Formula, Method, Remark, Electron injection barrier [eV]
Fe (110)/single-layer arsenene, ML-r²SCAN+rVV10 with HSE06 band edges, this method failed a lab check, 0.79
monolayer PdS2 on Td-MoTe2, ML-r²SCAN+rVV10 with HSE06 band edges, this method failed a lab check, 0.85
monolayer HfSe2 on Mg(0001), ML-r²SCAN+rVV10 with HSE06 band edges, this method failed a lab check, 0.19
Ru (0001)/single-layer SnS₂, ML-r²SCAN+rVV10 with HSE06 band edges, this method failed a lab check, 0.81
monolayer SnO on NiSi2(111), ML-r²SCAN+rVV10 with HSE06 band edges, this method failed a lab check, 1.65
monolayer SnO on Sb(01-12), ML-r²SCAN+rVV10 with HSE06 band edges, this method failed a lab check, 1.90
monolayer α-In2Se3 (tetrahedral In down) on Al(111), ML-r²SCAN+rVV10 with HSE06 band edges, this method failed a lab check, 0.22
AuIn₂ (111)/single-layer BiOCl, ML-r²SCAN+rVV10 with HSE06 band edges, this method failed a lab check, -0.29
Pb (111)/single-layer InSe, ML-r²SCAN+rVV10 with HSE06 band edges, this method failed a lab check, 0.09
Ni (110)/single-layer MoSi₂N₄, ML-r²SCAN+rVV10 with HSE06 band edges, this method failed a lab check, 0.00
monolayer Bi2Te3 on Ir(111), ML-r²SCAN+rVV10 with HSE06 band edges, this method failed a lab check, -0.59
monolayer MoTe2 on PtTe, ML-r²SCAN+rVV10 with HSE06 band edges, this method failed a lab check, 0.96
Re (0001)/single-layer GaTe, ML-r²SCAN+rVV10 with HSE06 band edges, this method failed a lab check, 0.56
Pb (110)/single-layer MoSSe (Se side down), ML-r²SCAN+rVV10 with HSE06 band edges, this method failed a lab check, 0.55
monolayer SnSe2 on WSi2(110), ML-r²SCAN+rVV10 with HSE06 band edges, this method failed a lab check, 0.11
monolayer MoS2 on Ni(100), ML-r²SCAN+rVV10 with HSE06 band edges, this method failed a lab check, 0.82
monolayer arsenene on NiSi2(111), ML-r²SCAN+rVV10 with HSE06 band edges, this method failed a lab check, 0.75
monolayer BiOCl on NbS2, ML-r²SCAN+rVV10 with HSE06 band edges, this method failed a lab check, 1.57
NbS₂/single-layer WSi₂N₄, ML-r²SCAN+rVV10 with HSE06 band edges, this method failed a lab check, 2.39
Au (100)/single-layer ZrSe₃, ML-r²SCAN+rVV10 with HSE06 band edges, this method failed a lab check, 0.33
TaS₂/single-layer MoS₂, ML-r²SCAN+rVV10 with HSE06 band edges, this method failed a lab check, 1.71
Sn (101)/single-layer GeS, ML-r²SCAN+rVV10 with HSE06 band edges, this method failed a lab check, 1.02
NiTe₂/single-layer MoS₂, ML-r²SCAN+rVV10 with HSE06 band edges, this method failed a lab check, 0.54
Re (101̄0)/single-layer ZrNCl, ML-r²SCAN+rVV10 with HSE06 band edges, this method failed a lab check, 0.10